Ba<sub>6</sub>Bi<sub>2</sub>AsSe [P2<sub>1</sub>/c, #14]
functional: ML-r²SCAN+rVV10
real relative permittivity (n² − k²) at 633 nm: 9.8

KNa6I8 [Pm]
functional: ML-r²SCAN + SOC
spin-splitting parameter α of the conduction band: 0.1133 eV Å